# Learned estimates of DFT results for real and hypothetical materials (not calculations)

Calculations on Pd6Sr2P3 [P-62m] with ML-r²SCAN yield a free-carrier plasma energy without interband screening of 2.85 eV.
With ML-r²SCAN, we obtain for Ir2Ga5Ta4Zr8 [P6/mmm] a free-carrier plasma energy without interband screening of 2.42 eV.
Calculations on AlGa3Ca4 [Pmm2] with ML-r²SCAN yield a free-carrier plasma energy without interband screening of 3.86 eV.
With ML-r²SCAN, we obtain for Ag4HfSc5 [P4/mmm] a free-carrier plasma energy without interband screening of 3.81 eV.
With ML-r2SCAN+rVV10, we obtain for Y4PSe2 [R-3c] a free-carrier plasma energy without interband screening of 2.29 eV.
Calculations on Ag2PtNi2 [C2/m] with ML-r²SCAN yield a free-carrier plasma energy without interband screening of 5.12 eV.
Calculations on CuPd3Si4 [Pm] with ML-r²SCAN yield a free-carrier plasma energy without interband screening of 5.19 eV.
Calculations on V3Ge [Pm-3n] with ML-r²SCAN yield a free-carrier plasma energy without interband screening of 3.22 eV.
With ML-r²SCAN, we obtain for Zr3Ti [Pmmn] a free-carrier plasma energy without interband screening of 3.51 eV.
With ML-r²SCAN, we obtain for ZnCa2Ge2 [C2/m] a free-carrier plasma energy without interband screening of 1.56 eV.
Calculations on Pt3NiFeTa3 [P21/c] with ML-r²SCAN yield a free-carrier plasma energy without interband screening of 3.00 eV.
With ML-r²SCAN, we obtain for TiTaRhAl [P4mm] a free-carrier plasma energy without interband screening of 3.54 eV.
Calculations on SrRhSi2 [Pnma] with ML-r²SCAN yield a free-carrier plasma energy without interband screening of 2.98 eV.
Calculations on Be2ZnCu4Sb6Au8 [C2] with ML-r²SCAN yield a free-carrier plasma energy without interband screening of 4.01 eV.
Calculations on Ga4Ru2NiBa [R-3m] with ML-r²SCAN yield a free-carrier plasma energy without interband screening of 3.98 eV.
With ML-r²SCAN, we obtain for CoY6S4 [Cmcm] a free-carrier plasma energy without interband screening of 2.26 eV.